Estimated by a model fitted to DFT

orthorhombic Nb2C(100)/rhombohedral MoB2(10-14) stack
functional: ML-predicted r²SCAN+rVV10
work of separation: 3.36 J/m²

Cmcm NbB(010) on Pm-3n V3Si(100)
functional: ML-predicted r²SCAN+rVV10
work of separation: 5.37 J/m²

hexagonal Hf(0001)/orthorhombic CrB4(100) stack
functional: ML-predicted r²SCAN+rVV10
work of separation: 5.93 J/m²

Pm-3m TbZn(110) on F-43m InP(110)
functional: ML-predicted r²SCAN+rVV10
remark: this method failed a lab check: work of separation
work of separation: 1.87 J/m²

Pm-3m YbHg(100) on P-6m2 WN(0001)
functional: ML-predicted r²SCAN+rVV10
work of separation: 4.75 J/m²

La(111) on TaN(10−10) (tungsten carbide structure)
functional: ML-predicted r²SCAN+rVV10
remark: this method has passed no lab check, and failed one on pairs that react
work of separation: 2.71 J/m²

cubic Na2O(111)/cubic BAs(110) stack
functional: ML-predicted r²SCAN+rVV10
work of separation: 0.38 J/m²

cubic ZrW2(100)/orthorhombic Ti6Ge5(010) stack
functional: ML-predicted r²SCAN+rVV10
work of separation: 4 J/m²

hexagonal PtSn(10-11)/cubic Ca(110) stack
functional: ML-predicted r²SCAN+rVV10
work of separation: 2.98 J/m²

cubic Rb2Te(111)/hexagonal LiO(0001) stack
functional: ML-predicted r²SCAN+rVV10
work of separation: 0.98 J/m²

orthorhombic Cu2GeTe3(101)/orthorhombic W2C(101) stack
functional: ML-predicted r²SCAN+rVV10
work of separation: 3.13 J/m²

cubic PaAs(100)/rhombohedral Ca2AsI(10-14) stack
functional: ML-predicted r²SCAN+rVV10
remark: this method failed a lab check: work of separation
work of separation: 0.59 J/m²

W(110) [Im-3m]/orthorhombic Ca2Ge(001) stack
functional: ML-predicted r²SCAN+rVV10
remark: this method failed a lab check: work of separation
work of separation: 2.18 J/m²

Fm-3m Rh(111) on Pnnm CaCl2(110)
functional: ML-predicted r²SCAN+rVV10
remark: this method failed a lab check: work of separation
work of separation: 0.57 J/m²

orthorhombic CuTe(001)/cubic Ge(100) stack
functional: ML-predicted r²SCAN+rVV10
remark: this method failed a lab check: work of separation
work of separation: 0.63 J/m²

cubic ZrRu(110)/cubic CdS(100) stack
functional: ML-predicted r²SCAN+rVV10
remark: this method failed a lab check: work of separation
work of separation: 2.48 J/m²

hexagonal Zr3Al3C5(0001)/cubic ScSb(100) stack
functional: ML-predicted r²SCAN+rVV10
work of separation: 1.66 J/m²

trigonal Ta2C(0001)/cubic ZrB12(100) stack
functional: ML-predicted r²SCAN+rVV10
work of separation: 4.93 J/m²

cubic Li(100)/rhombohedral CuRhO2(01-12) stack
functional: ML-predicted r²SCAN+rVV10
remark: this method failed a lab check: work of separation
work of separation: 2.66 J/m²

Cu3Au(111)–rock salt-type TiC(110) interface
functional: ML-predicted r²SCAN+rVV10
remark: this method has passed no lab check, and failed one on pairs that react
work of separation: 3.63 J/m²

P42/mnm IrO2(100) on Fm-3m Mg2Si(111)
functional: ML-predicted r²SCAN+rVV10
remark: this method failed a lab check: work of separation
work of separation: 2.31 J/m²

Fm-3m Al(110) on Fm-3m Cu(100)
functional: ML-predicted r²SCAN+rVV10
work of separation: 2.65 J/m²

tetragonal TaP(001)/hexagonal NbAu2(11-20) stack
functional: ML-predicted r²SCAN+rVV10
work of separation: 4.58 J/m²

P6/mmm NdGa2(10-12) on I-42m Cu2HgSiTe4(110)
functional: ML-predicted r²SCAN+rVV10
remark: this method failed a lab check: work of separation
work of separation: 1.79 J/m²